Approximate values from a learned model for known or invented materials (not calculations):

Compound	Space group	Method	Result
T′-type Ni2La3O6	-	ML-r²SCAN+U	Fermi-level density of states 0.10 per eV per atom
MgGe2I6	P-31m	ML-HSE06+D3	volumetric mass density 5.1 g cm⁻³
Zn4B6O12Te	I-43m	ML-DFT-r2SCAN	phonon band centre 560 cm^-1
GaCd2NaSe2S2	Cm	ML-DD-r²SCANH with spin-orbit coupling	energy by which the lowest direct gap exceeds the band gap with the DD-r2SCANH functional 0.00 eV
LaCoAsO	P4/nmm	ML-DFT-r2SCAN	spectral reflectance R(λ) at 650 nm 37 %
Sn3CaSr	P42/mmc	ML-DFT-r2SCAN	ε2 at 1.5 eV excluding the intraband (Drude) term 22
MgNi4Nb	P4/mmm	ML-DFT-r2SCAN	VLT (10 nm film) 21 %
Ca3O4	C2/m	ML-DFT-r2SCAN	cell volume per atom 14 Å3/atom